Estimated by a model fitted to DFT

Formula & Functional & Remark & Ideal work of separation [J/m^2] \\
\hline
Ir(111) (Fm-3m)/Co2B(101) (I4/mcm) interface & estimated r2SCAN+rVV10 & - & 5.29 \\
TaGe2(10-11) (P6_222)/MoO2(100) (P2_1/c) interface & estimated r2SCAN+rVV10 & - & 1.6 \\
Ir(111)–Sr-ended orthorhombic perovskite-type SrSnO3(010) interface & estimated r2SCAN+rVV10 & this method failed a lab check: a work of adhesion's change between two substrates & 0.98 \\
Co(100) (Fm-3m)/Au(100) (Fm-3m) interface & estimated r2SCAN+rVV10 & - & 3.36 \\
ZrNi3(10-10) (P6_3/mmc)/Pd2Ge(10-10) (P-62m) interface & estimated r2SCAN+rVV10 & - & 3.55 \\
Al3Sc(111) on Y2Si2O7(110) (thortveitite structure) & estimated r2SCAN+rVV10 & this method failed a lab check: a work of adhesion's change between two substrates & 1.12 \\
P4/mmm FePt(101) on Fm-3m YB12(111) & estimated r2SCAN+rVV10 & - & 4.92 \\
Pm-3m LaPb3(100) on Pm-3m Sc3InN(110) & estimated r2SCAN+rVV10 & - & 1.62 \\